* Bi8PtF6 in P1: ML-HSEsol estimated band-gap energy 0.77 eV
* Tl$_2$SbO$_2$Cl$_4$ in I4/mmm: ML-r²SCAN+rVV10 hole effective mass m$_p$* 1.47 m_0
* CsRaYCl$_6$ in P312: ML-r²SCAN+rVV10 hole effective mass m$_p$* 9.0 m_0
* ZrTa$_2$Al$_4$(301) in I4/mmm: ML-RPBE RPBE ΔE$_{ads}$(*H) -0.77 eV
* BaSr$_2$GdNbMoO$_{10}$ in Pc: ML-r2SCAN meta-GGA electron effective mass m* 1.53 m_0
* PdGa in Pm$\bar{3}$m: ML-r2SCAN meta-GGA (remark: without LO-TO splitting) highest phonon wavenumber at q = 0 (without LO–TO splitting) 166 cm^-1
* Mg$_7$Be$_2$Si$_{16}$C$_{14}$N in P$\bar{6}$m2: ML-r2SCAN meta-GGA estimated band-gap energy 0.00 eV
* YTi$_6$Ge$_4$ in R$\bar{3}$m: ML-r2SCAN meta-GGA plasma frequency 2.53 eV
* antimony telluride monolayer/lead(100) interface: ML-r²SCAN+rVV10 with HSE06 band edges (remark: this method failed a lab check) n-type SBH -0.22 eV
* amorphous W81B9Zr10: ML-r2SCAN meta-GGA (remark: a learned potential made the glass) per-atom formation energy 0.30 eV atom⁻¹
* Ba4Zn2Ga in R-3m: ML-r2SCAN meta-GGA G 9.6 GPa
* CsDyS$_4$ in P4/nbm, zinc dopant on a sulfur site (Zn$_{S}$), in the growth that favours it most: ML-r²SCAN+rVV10 with HSE06 band edges (remark: further charges may be stable) formation energy with the Fermi level at midgap 2.90 eV
* LaZn$_3$As$_3$ in Cm, neutral arsenic vacancy (V$_{As}$), As-rich: ML-r2SCAN meta-GGA formation energy E$_f$ 2.42 eV
* LiSrN in P6$_3$cm, temperature: 300: ML-r²SCAN+rVV10 mean κ$_{lat}$ at 300 K with no phonon–isotope scattering (r2SCAN phonon BTE) 8.1 W/mK
* Sb$_2$Ge$_2$O$_7$(100) in P4$_1$2$_1$2: ML-r2SCAN meta-GGA ionization energy 6.57 eV
* junction between β-Al$_{0.25}$Ga$_{1.75}$O$_3$ and β-Ga$_2$O$_3$, coherently strained to ($\bar{2}$01)-oriented β-AlIn$_{0.25}$Ga$_{0.75}$O$_3$: an ML model of a dielectric-dependent hybrid+SOC (remark: this method failed a lab check) conduction-band edge of the second layer above that of the first layer -0.16 eV
* calcium carbonate (10$\bar{1}$4)/tantalum(110) interface: ML-r²SCAN+rVV10 with HSE06 band edges n-type SBH 2.81 eV
* Al2GeCl6 in Fm-3m: ML-r2SCAN meta-GGA hole effective mass m$_p$* 1.78 m_0
* CuAlBr4 in Pnma, Cl on Br's site: an ML model of the study of a defect (r²SCAN+rVV10, against HSE06's band edges) (remark: further charges may be stable) formation energy of the defect with the Fermi level at mid-gap, under growth conditions that favour it 0.39 eV
* Si$_{18.9}$Sr$_{13.7}$Sc$_{10.3}$O$_{37.7}$N$_{19.4}$ glass: ML-r2SCAN meta-GGA (remark: a learned potential made the glass) ΔE$_{form}$ -2.58 eV atom⁻¹
* β-Al1.25In0.5Ga0.25O3/β-Al0.5In0.5GaO3 on β-Ga2O3(−201): an ML model of a dielectric-dependent hybrid+SOC (remark: this method failed a lab check) conduction-band edge of the second layer above that of the first layer -0.53 eV
* K6TaO8Cl in Fm-3m, (100) surface: ML-r²SCAN+U+rVV10 surface energy σ 0.37 J m-2
* Ni2Si on ZnO(10-10): ML-r2SCAN meta-GGA interfacial energy γ 1.23 J m-2
* Cu$_2$ZnSnSeTe$_3$ in P1, zinc vacancy (V$_{Zn}$): ML-HSE06 hybrid DFT (remark: further charges may be stable) (−/0) defect level above the top of the valence band 0.05 eV